Estimated by a model fitted to DFT

## θ-Al2O3 (C2/m), interstitial Fe next to interstitial O
surrogate HSE results
binding energy of the complex for Fe_i^•• + O_i^• → (Fe_i–O_i)^••• (positive = bound): 0.12 eV